Rough figures, taken from calculations and perturbed at random.

In approximate r2SCAN, the binding energy between a solute atom and a vacancy (positive if favourable) associated with V_Mo-mediated Zr_Mo diffusion in bcc molybdenum (Im-3m, cubic) is 0.2 eV.
The binding energy between a solute atom and a vacancy (positive if favourable) that approximate r2SCAN assigns to V_Nb-mediated Ta_Nb diffusion in bcc niobium (Im-3m, cubic) is 0.1 eV.
For V_Ag-mediated In_Ag diffusion in fcc silver (Fm-3m, cubic), approximate r2SCAN gives the binding energy between a solute atom and a vacancy (positive if favourable) as about 0.12 eV.
The value we adopt for the approximate r2SCAN binding energy between a solute atom and a vacancy (positive if favourable) of V_Rh-mediated Ni_Rh diffusion in fcc rhodium metal (Fm-3m, cubic) is 0.03 eV.
For V_Nb-mediated Mg_Nb diffusion in bcc niobium (Im-3m, cubic), the approximate r2SCAN binding energy between a solute atom and a vacancy (positive if favourable) is about 0.4 eV.
